crystal, theory, remark, E_form [eV per atom]
melt-quenched amorphous Ge53Sb17Te14Se16 (at.%), ML-r2SCAN+rVV10, a learned potential made the glass, 0.06
"melt-quenched amorphous B2O3–La2O3–WO3 (50 mol% B2O3, 35.2 mol% La2O3, 14.8 mol% WO3)", ML-r2SCAN+rVV10, a learned potential made the glass, -3.04
melt-quenched amorphous Sn54Ga5Te36S5 (at.%), ML-r2SCAN+rVV10, a learned potential made the glass, -0.07
amorphous Fe67B20P13 oxide, ML-r2SCAN+rVV10, a learned potential made the glass, -2.28
"melt-quenched amorphous Al28P23N49 (at.%, 1.833 g/cc)", ML-r2SCAN+rVV10, a learned potential made the glass, -1.02
amorphous C73Ta27 at 2.924 g/cm³, ML-r2SCAN+rVV10, a learned potential made the glass, 0.32
"melt-quenched amorphous Ta2O5–Ga2O3 (64 mol% Ta2O5, 36 mol% Ga2O3)", ML-r2SCAN+rVV10, a learned potential made the glass, -2.71
amorphous Ge65Ga35 oxide, ML-r2SCAN+rVV10, a learned potential made the glass, -1.78
melt-quenched amorphous B31H4Si65 (2.071 g/cc), ML-r2SCAN+rVV10, a learned potential made the glass, 0.33
a-Ni72Mo20Hf8 (at.%), ML-DFT-r2SCAN, a learned potential made the glass, -0.01
a-Mg59Ni41 (at.%), ML-DFT-r2SCAN, a learned potential made the glass, -0.07
"melt-quenched amorphous SnO2–Ga2O3–Na2O (85.7 mol% SnO2, 8 mol% Ga2O3, 6.3 mol% Na2O)", ML-r2SCAN+rVV10, a learned potential made the glass, -1.79
"melt-quenched amorphous La2O3–SrO (37.9 mol% La2O3, 62.1 mol% SrO)", ML-r2SCAN+rVV10, a learned potential made the glass, -3.32
"melt-quenched amorphous MgO–La2O3 (95.8 mol% MgO, 4.2 mol% La2O3)", ML-r2SCAN+rVV10, a learned potential made the glass, -2.90
"melt-quenched amorphous Al2O3–La2O3–ZnO (55.4 mol% Al2O3, 23.2 mol% La2O3, 21.4 mol% ZnO)", ML-r2SCAN+rVV10, a learned potential made the glass, -3.23
"melt-quenched amorphous Al2O3–Ta2O5–B2O3 (69 mol% Al2O3, 17 mol% Ta2O5, 14 mol% B2O3)", ML-r2SCAN+rVV10, a learned potential made the glass, -3.07
"melt-quenched amorphous Ga2O3–SiO2 (78.6 mol% Ga2O3, 21.4 mol% SiO2)", ML-r2SCAN+rVV10, a learned potential made the glass, -2.13
melt-quenched amorphous In18As33Se49 (at.%), ML-r2SCAN+rVV10, a learned potential made the glass, -0.24
melt-quenched amorphous Ge15P10Se75 (at.%), ML-r2SCAN+rVV10, a learned potential made the glass, -0.06
"melt-quenched amorphous HfO2–CaO (96 mol% HfO2, 4 mol% CaO)", ML-r2SCAN+rVV10, a learned potential made the glass, -3.73
melt-quenched amorphous Co15Te32S53 (at.%), ML-r2SCAN+rVV10, a learned potential made the glass, -0.06
"melt-quenched amorphous Ga2O3–La2O3–HfO2 (33.6 mol% Ga2O3, 26.4 mol% La2O3, 40 mol% HfO2)", ML-r2SCAN+rVV10, a learned potential made the glass, -3.07
melt-quenched amorphous CaO-MgO (molar ratio 96:4), ML-r2SCAN+rVV10, a learned potential made the glass, -2.91
a-Ga46Ta20Zr14B20 (at.%), ML-DFT-r2SCAN, a learned potential made the glass, -0.20